Learned estimates of DFT results.

Within ML-hybrid DFT (HSE06), a-Ge9Sb33S32Se26 (remark: a learned potential made the glass) is found to have an estimated Eg (without band tails) of 2.19 eV.
Within ML-DFT (r2SCAN), amorphous 49.3Al2O3–32.8SiO2–17.9SrO (mol%) (remark: a learned potential made the glass) is found to have an estimated bandgap energy with band tails included of 4.25 eV.
Within ML-DFT (r2SCAN), amorphous 75.6SiO2–11.1La2O3–13.3MgO (mol%) (remark: a learned potential made the glass) is found to have an estimated bandgap energy with band tails included of 4.45 eV.
Within ML-r2SCAN+D3, a-Ga48Si13Te39 (remark: a learned potential made the glass) is found to have an estimated Eg (without band tails) of 1.38 eV.